Estimates for ideal, clean interfaces

With ML-predicted r2SCAN+rVV10, we obtain for a B₂₇-TiB (001)/cubic V₃Si (100) junction an ideal work of separation (W_sep) of 5 J m⁻².

Calculations on a C15 NdMg₂ (110)/rhombohedral NiCl₂ (0001) junction with ML-predicted r2SCAN+rVV10 (remark: this method failed a lab check: work of separation) yield an ideal work of separation (W_sep) of 0.9 J m⁻².

Calculations on a hexagonal NbN (101̄0)/spinel ZnRh₂O₄ (110) junction with ML-predicted r2SCAN+rVV10 (remark: this method failed a lab check: work of separation) yield an ideal work of separation (W_sep) of 2 J m⁻².

Calculations on an orthorhombic Pt₂Ge₃ (001)/trigonal La₂O₂S (0001) junction with ML-predicted r2SCAN+rVV10 (remark: this method failed a lab check: work of separation) yield an ideal work of separation (W_sep) of 1.1 J m⁻².

With ML-predicted r2SCAN+rVV10, we obtain for P63/mmc Ti(0001) on F-43m InAs(100) (remark: this method failed a lab check: work of separation) an ideal work of separation (W_sep) of 2.9 J m⁻².

Calculations on a face-centered cubic Ni (110)/orthorhombic AlGaN₂ (100) [wurtzite (11-20)] junction with ML-predicted r2SCAN+rVV10 (remark: this method failed a lab check: work of separation) yield an ideal work of separation (W_sep) of 2.4 J m⁻².

Calculations on an α-SrTa₂O₆ (100)/cubic Li₃Sb (110) junction with ML-predicted r2SCAN+rVV10 yield an ideal work of separation (W_sep) of 0.9 J m⁻².

Calculations on a tetragonal KN₃ (112)/chalcopyrite MgGeAs₂ (110) junction with ML-predicted r2SCAN+rVV10 yield an ideal work of separation (W_sep) of 0.4 J m⁻².

Calculations on an α-W (100)/cubic BeSe (100) junction with ML-predicted r2SCAN+rVV10 (remark: this method failed a lab check: work of separation) yield an ideal work of separation (W_sep) of 2.7 J m⁻².

With ML-predicted r2SCAN+rVV10, we obtain for a L10 NbIr (110)/tetragonal ZrS (001) junction an ideal work of separation (W_sep) of 2.4 J m⁻².

With ML-predicted r2SCAN+rVV10, we obtain for P63/mmc Ti2AlC(0001) on R-3m B6As(01-12) (remark: this method failed a lab check: work of separation) an ideal work of separation (W_sep) of 5 J m⁻².

Calculations on an orthorhombic HfSi (001)/tetragonal ZrS (001) junction with ML-predicted r2SCAN+rVV10 yield an ideal work of separation (W_sep) of 1.5 J m⁻².

With ML-predicted r2SCAN+rVV10, we obtain for a cubic LaRh₂ (110)/tetragonal TiGa₃ (112) junction an ideal work of separation (W_sep) of 3.2 J m⁻².

Calculations on a trigonal TiSe₂ (0001)/SiC (111)B (F4̄3m) junction with ML-predicted r2SCAN+rVV10 (remark: this method failed a lab check: work of separation) yield an ideal work of separation (W_sep) of 0.9 J m⁻².

Calculations on an orthorhombic ZrPtGe (100)/orthorhombic Bi₂GeO₅ (100) junction with ML-predicted r2SCAN+rVV10 (remark: this method failed a lab check: work of separation) yield an ideal work of separation (W_sep) of 3.9 J m⁻².

With ML-predicted r2SCAN+rVV10, we obtain for I41md NbAs(001) on P21/c MoO2(100) an ideal work of separation (W_sep) of 3.2 J m⁻².